{"formula": "pyrochlore Er2Ge2O7", "xc": "ML-DFT (r2SCAN)", "clamped-ion permittivity ε∞ computed with the r2SCAN functional": 4.04}
{"formula": "RbSmP4O12", "sg": "Pm, No. 6", "xc": "ML-DFT (r2SCAN)", "clamped-ion permittivity ε∞ computed with the r2SCAN functional": 2.55}
{"formula": "Fr3Rb4RhPbF12", "sg": "P1", "xc": "ML-DFT (r2SCAN)", "clamped-ion permittivity ε∞ computed with the r2SCAN functional": 2.44}
{"formula": "Li2CO3", "sg": "C2/m", "xc": "ML-hybrid DFT (HSE06)", "high-frequency relative permittivity": 2.38}
{"formula": "Fe8I3F21", "sg": "P-1", "xc": "ML-r2SCAN0", "high-frequency relative permittivity": 3.01}
{"formula": "Mg14ZnFeS16", "sg": "Pmmm", "xc": "ML-hybrid DFT (HSE06)", "high-frequency relative permittivity": 5.02}
{"formula": "GeSiSb2As2", "sg": "Cm, No. 8", "xc": "ML-DFT (r2SCAN)", "high-frequency relative permittivity": 12.1}
{"formula": "Sr2MnTiN5", "sg": "Ima2, No. 46", "xc": "ML-hybrid DFT (HSE06)", "high-frequency relative permittivity": 8.2}